Estimates, from a fitted model

# ML-estimated fundamental band gap [eV]; ML-estimated Debye temperature [K]; ML-estimated thermal conductivity k [W/(m K)]; ML-estimated dielectric constant ε_∞; ML-estimated shear modulus [GPa]
AsGeLi 0.88 300 4.09 11.8 26.6
Rb2HfCl6 5.25 160 0.88 2.76 8.0
Ba9Co8O24 0.88 340 1.61 5.4 45.8
SnP2Se6 1.64 170 1.39 8.6 11.9
Yb3BWO9 3.77 410 2.67 3.88 68
Rb(InO)2 1.69 240 2.58 5.2 25.4
NiTe0.039Se1.911 0.31 300 2.95 15.7 37.9
Na2Se2O3 3.22 270 1.62 3.18 15.4
Al0.62B0.38N 5.92 1000 24.1 4.20 151
K5GeP3 1.44 230 1.25 5.6 10.2
ZnP4 1.12 400 4.83 11.7 43.0
AgAlCl4 4.93 150 0.472 2.68 5.4
La3InSn0.4Ge0.1S7 2.42 270 0.89 6.2 25.9
CsPbBr2.61Cl0.39 2.42 120 0.269 4.00 7.5
In2Ga4CoS10 2.40 280 1.99 5.5 22.6
In3ReS8 1.43 230 2.69 7.6 23.1